Estimated by a model fitted to DFT

At the ML-estimated HSE06 level, an In_Hf substitution next to a manganese interstitial in monoclinic HfO2 in P21/c shows a binding energy (positive if they attract) (Fermi level at the conduction band's bottom) of 0 eV.
According to ML-HSE06, interstitial Cl next to interstitial N in wurtzite AlN has a binding energy of the +1 complex of 1.25 eV.
At the surrogate HSE06 level, the first-neighbour pair formed by S at a site normally held by N and N occupying one B site in bulk hexagonal BN shows a binding energy in the neutral charge state of 3.18 eV.
At the estimated HSE06 level, a nearest-neighbor pair of a F_i interstitial and a Ru_C substitution in 4H-SiC shows a binding energy, neutral complex from neutral partners of 3.49 eV.